hexagonal Ca15Si2Pd3 (#191)
functional: ML-r2SCAN meta-GGA
predicted bandgap energy: 0.00 eV

SrSn2As2(0001) (R-3m) deposited on Ge(111) (Fd-3m)
functional: ML-r²SCAN+rVV10
remark: this method failed a lab check
work of separation: 0.94 J/m²

non-crystalline Al0.36Ca0.29Ta0.2Si0.15O1.63
functional: ML-HSE06 hybrid DFT
remark: a learned potential made the glass
predicted E_gap (incl. tail states): 5.27 eV

Lu2Ti2O7 (P4/mbm), Lu migration by the vacancy mechanism, charge: 3, path: the easiest
functional: ML-r²SCAN on a learned potential's paths
migration barrier E_m: 2.19 eV

PtCrTiO6 (R3)
functional: ML-r2SCAN meta-GGA
shear modulus G: 96 GPa

KCl(100) (Fm-3m) deposited on SiO2(10-10) (P3221)
functional: ML-r²SCAN+rVV10
remark: this method failed a lab check
work of separation: 1.00 J/m²

tetragonal Ga2Ca3S6 (#139), calcium vacancy hopping, ion charge: 2, path: the easiest
functional: ML-HSE06 on a learned potential's paths
migration barrier E_m: 0.55 eV

6H-perovskite Ir2CoBa3O9, (10-10) surface
functional: ML-r2SCAN meta-GGA
surface formation energy: 0.88 J/m²

tetragonal lutetium orthovanadate (#88), tantalum replacing oxygen (Ta_O)
functional: ML-HSE06 hybrid DFT
remark: further charges may be stable
(0/-) defect level above the top of the valence band: 3.69 eV

hexagonal Y6Sr2MgO12 (#174)
functional: ML-r²SCAN, quasi-harmonic to first order
direction-averaged linear expansion coefficient α_L(300 K) computed with the r2SCAN functional: 10.4 ppm/K

Li(CH3)TlH4 (Pnma)
functional: ML-HSE06 hybrid DFT
electronic part of the relative permittivity (ε_el): 3.28

trigonal Zn7CaSe8 (#156)
functional: ML-r2SCAN meta-GGA
shear modulus G: 22.4 GPa